Learned estimates of DFT results for real and hypothetical materials:

Compound & Symmetry & System & Method & Remark & Result \\
\hline
Zn4Ti3Ge3O16 & P-1 & - & ML-r2SCAN meta-GGA & - & static permittivity 20.8 \\
LuYCl6 & Fdd2 & - & ML-r2SCAN meta-GGA & - & mean electron mass 2.46 m_e \\
CdZnS2 & Pna21 & - & ML-r2SCAN meta-GGA & - & bulk modulus 69 GPa \\
CaPdAu2 & Cmcm & neutral vacancy on the calcium sublattice (V_{Ca}), Ca-rich & ML-r2SCAN meta-GGA & - & defect formation energy 3.38 eV \\
Sr2YSbO6 & P21/c & lithium replacing strontium (Li_{Sr}), under the most favorable growth conditions for the defect & ML-r²SCAN with HSE06 band edges & further charges may be stable & formation energy with Fermi level in mid gap 0.47 eV \\
CsSr2As & R-3m & - & ML-r2SCAN meta-GGA & - & plasma frequency 1.58 eV \\
amorphous ZrO2-Al2O3-SiO2 (molar ratio 42.9:19:38.1) & - & - & ML-r²SCAN+rVV10 & a learned potential made the glass & formation energy -3.27 eV/atom \\
Gd4AsP3 & P-43m & neutral vacancy on the phosphorus sublattice (V_{P}), P-rich & ML-r²SCAN+rVV10 & - & defect formation energy 3.44 eV \\
(0001)-oriented Sr6Ca2MgGe6Te13Se2 surface & P-3m1 & - & ML-r2SCAN meta-GGA & - & surface energy 0.25 J/m2 \\
GaRhF6 & R-3 & at 300 K & ML-r²SCAN+U & - & isotopically pure lattice thermal conductivity 17.3 W/(m K) \\
monolayer PdSe2 on Mg(10-10) & - & - & ML-r²SCAN+rVV10 with HSE06 band edges & this method failed a lab check & electron barrier 0.84 eV \\
Sr3Sc2Ti2SnO12 & C2/m & - & ML-r2SCAN meta-GGA & without LO-TO splitting & top optical phonon 793 cm-1 \\